ML-r2SCAN gives Sr2AlTlZn [C2/m] an estimated energy band gap of 0.00 eV.